MgCaTe2 in P-4m2 / ML-r²SCAN / electronic permittivity by r2SCAN: 4.48
Mg₂CdZnGe₃As₆S in P2₁ / ML-r2SCANh / electronic permittivity: 9.2
CsLaCdTe₃ in Cmcm / ML-HSE / electronic permittivity: 5.76
GeTa₂S₆ in Cc / ML-HSE / electronic permittivity: 9.5
Zn₄MnSe₅ in P3m1 / ML-r²SCAN / electronic permittivity: 6.24
BiZrO₄ in P2/c / ML-HSE / electronic permittivity: 5.59
SnSb2As2O12 in I4/mmm / ML-r2SCAN and HSE06 / electronic permittivity: 3.53
BaLiLa₃Ag₂O₆ in Immm / ML-r²SCAN / electronic permittivity by r2SCAN: 6.56
Mg₄BiAsO in Cmcm / ML-HSE / electronic permittivity: 9.3
Ba₂CoNbO₆ in I4/mmm / ML-r2SCAN+U and HSE06 / electronic permittivity: 5.60
Bi₂NiO₅ in P2₁/c / ML-r2SCAN+U and HSE06 / electronic permittivity: 6.55
Ti₂ON₂ in P1 / ML-r2SCANh / electronic permittivity: 9.1
Ca₃ScRhO₆ in R3̄c / ML-HSE / electronic permittivity: 4.20
K₉Nd₃I₄O₂₂ in Cmcm / ML-r2SCANh / electronic permittivity: 3.01
ordered Mg₀.₅Cd₀.₅Se in P2₁/c / ML-r2SCAN and r2SCAN+rVV10 / electronic permittivity: 5.16
NaBiSiS₄ in P4̄2m / ML-HSEsol / electronic permittivity: 6.10
CaCrF6 in C2 / ML-HSE / electronic permittivity: 2.20
YHf₅Zr₉O₂₉Cl in P1 / ML-r2SCAN+U and HSE06 / electronic permittivity: 4.37
Fe(OH)Cl in P2₁/c / ML-HSE06, on the structure from r2SCAN+U / electronic permittivity: 3.14
AgBSe₂ in I4̄2d / ML-HSE / electronic permittivity: 7.52
MgCdGe₂P₄ in I4̄ / ML-HSEsol / electronic permittivity: 9.0
CaLa₇Hg₅Nb₃O₂₄ in P1 / ML-HSE / electronic permittivity: 4.55
Ba(OH)₂·H₂O in Pmc2₁ / ML-HSE / electronic permittivity: 2.55
SnTeS in P2₁/c / ML-r²SCAN / electronic permittivity by r2SCAN: 7.53